1. Y2ScPdO (P4/mmm): ML-PBEsol predicted energy band gap 0.00 eV
2. Ba2Mg3ZnP4 (C2/m), (001) surface: ML-r2SCAN E_vac − E_VBM 3.32 eV
3. GdAsO3 (P21/c, #14): ML-r2SCAN+rVV10 bulk modulus 96 GPa
4. OsO2 on 4H-SiC(000-1): ML-r2SCAN with HSE06 band edges (remark: this method failed a lab check) electron injection barrier 1.63 eV
5. InSb9TeRh3 (P-3m1, #164): ML-HSE06 predicted energy band gap 0.00 eV
6. Cu2CdSiTe2Se2 (Fmm2), Li on Cd's site: ML-HSE06 (remark: further charges may be stable) transition level ε(+/0) measured from the VBM 0.01 eV
7. Ag3Zn3Al3Mg2CaO12 (Pc, #7): ML-r2SCAN formation energy per atom -2.22 eV/atom
8. NaSi3LaO8 (P-4m2): ML-r2SCAN low-frequency dielectric constant 7.5